# Predictions of a model fitted to DFT for real and hypothetical materials

When TiVMoIr in F-43m, no. 216 is calculated with ML-DFT (r2SCAN), the real part of the dielectric function at 633 nm is 5.8. When Y6B4PC3Se3 in Cmmm is calculated with ML-DFT (r2SCAN), the real part of the dielectric function at 633 nm is 4.9.